Predictions of a model fitted to DFT for real and hypothetical materials (not first-principles results).

When Zn3I2 (space group Fddd, no. 70) is calculated with ML-HSE06, the estimated VBM–CBM gap is 2.0 eV.